Properties predicted by machine learning for possibly hypothetical materials (not simulated directly):

Crystal, Space group, Theory, Result
double perovskite Ba2ScSbO6, -, ML-r²SCAN, electronic contribution to the dielectric constant from r2SCAN 4.19
Ni19FeO20, Pbca, ML-r²SCAN, electronic contribution to the dielectric constant from r2SCAN 6.00
NaLi3Zn9H2O12, I41/a, ML-r²SCAN, electronic contribution to the dielectric constant from r2SCAN 3.49
Zn2AlPSe2, Cmc21, ML-r²SCAN and r²SCAN+rVV10, electronic contribution to the dielectric constant 6.63
Mg3BeTe4, P31m, ML-r²SCAN, electronic contribution to the dielectric constant from r2SCAN 5.44
SiSeF8, P-421m, ML-HSE, electronic contribution to the dielectric constant 2.06
AlBSe2Br6N2, P21/c, ML-r²SCAN, electronic contribution to the dielectric constant from r2SCAN 3.72
KCuTiS3, Cmcm, ML-r²SCAN, electronic contribution to the dielectric constant from r2SCAN 9.7
MgBe4Sn4GeAs10, P21/c, ML-HSE, electronic contribution to the dielectric constant 11.1
Mg3HfO5, P-1, ML-HSE, electronic contribution to the dielectric constant 3.28
CaZn4O5, P-6m2, ML-r²SCAN, electronic contribution to the dielectric constant from r2SCAN 4.22
Mg2Zn4Ga3Ag3S12, Imm2, ML-r²SCAN, electronic contribution to the dielectric constant from r2SCAN 5.54
K2MgSiO4, Pca21, ML-r²SCAN, electronic contribution to the dielectric constant from r2SCAN 2.49
Mn(IO3)(OSc), R-3, ML-HSE, electronic contribution to the dielectric constant 3.81
KTl2Co2F7, C2, ML-HSE, electronic contribution to the dielectric constant 2.82
MgMnGa2As2Se8, R-3m, ML-r²SCAN, electronic contribution to the dielectric constant from r2SCAN 10.0